Estimates, from a fitted model

Columns: ML-estimated volume per atom [Å³/atom]; ML-estimated incompressibility [GPa]
YI3O9: 15.10 45.6
Na2NiH5: 10.63 21.8
Eu2H11Pb4P2O14: 12.31 40.3
Hg4NdEr3O10: 15.09 111
VH14Ge5Se2N2O7: 11.86 22.7
Pr2Se3MoO12: 14.26 59
Ba2ZrSiGe2O10: 14.86 94
BaS4Y2: 25.4 65
Rb2Mn2Pd3F12 (P213): 15.40 48.8
V2As: 14.05 161
ZnH8P4Cl2: 14.53 14.2
NaNi4V3O12: 11.09 122
Gd2Co3Sb4O12 (C2/m, #12): 14.58 72
MgSb6Pb4S14: 24.6 30.7
Dy4As6H3C3O18: 13.85 57
Ba6Ru2NiCl2O12: 18.47 67